Machine-learning estimates, not calculations

a film of spinel ZnAl2S4(111) on rhombohedral RbDyO2(0001) was studied in ML-r2SCAN+rVV10, where its work of separation W_sep equals 0.82 J/m². a film of cubic LuS(100) on orthorhombic CoGe2(201) was studied in ML-r2SCAN+rVV10, where its work of separation W_sep equals 2.03 J/m². Within ML-r2SCAN+rVV10, P6/mmm TiB2(10-12) on I4/mmm Pt2Si(112) is found to have a work of separation W_sep of 3.59 J/m². Within ML-r2SCAN+rVV10, a film of hexagonal SrPd5(0001) on cubic LaMg(100) is found to have a work of separation W_sep of 4 J/m². a V(110)/AlN(10−10) stack was studied in ML-r2SCAN+rVV10 (remark: this method failed its lab check), where its work of separation W_sep equals 3.11 J/m². Within ML-r2SCAN+rVV10, a film of rhombohedral Bi2GeTe4(0001) on scheelite CaWO4(001) is found to have a work of separation W_sep of 0.26 J/m². Cmc21 SrBi2Ta2O9(100) on I-4 ZnIn2Se4(100) was studied in ML-r2SCAN+rVV10, where its work of separation W_sep equals 0.67 J/m². Within ML-r2SCAN+rVV10, P63/m Nb3Te4(10-10) on Fm-3m Pb(100) is found to have a work of separation W_sep of 1.03 J/m².